Machine-learning estimates, not calculations

P41212 Ti5Si4(100) on Pnnm InS(010) was studied in ML-r2SCAN+rVV10 (remark: this method failed a lab check: work of separation), where its work of interfacial separation equals 2.54 J/m^2. V3B2 (100) on a V8N (100) substrate was studied in ML-r2SCAN+rVV10, where its work of interfacial separation equals 6.11 J/m^2. Within ML-r2SCAN+rVV10, W2B (001) on a SrHg (110) substrate is found to have a work of interfacial separation of 2.34 J/m^2. Co2MnSn (111) on a Mo3Ga (111) substrate was studied in ML-r2SCAN+rVV10, where its work of interfacial separation equals 5.28 J/m^2. Sc5Ge3 (0001) on a CoPt (101) substrate was studied in ML-r2SCAN+rVV10, where its work of interfacial separation equals 3.21 J/m^2. Within ML-r2SCAN+rVV10, Y2BiO2 (103) on a CuBr (110) substrate (remark: this method failed a lab check: work of separation) is found to have a work of interfacial separation of 0.65 J/m^2. ZrIr3 (100) on a MgAu (111) substrate was studied in ML-r2SCAN+rVV10, where its work of interfacial separation equals 3.5 J/m^2. Fm-3m Pb(100) on P-3m1 CaCd2Sb2(01-11) was studied in ML-r2SCAN+rVV10 (remark: this method failed a lab check: work of separation), where its work of interfacial separation equals 0.6 J/m^2.